formula; space group; theory; Debye characteristic temperature from the first moment of the phonon spectrum [K]
KNa3Sr6TaCl3O20; P21/c; ML-r²SCAN; 656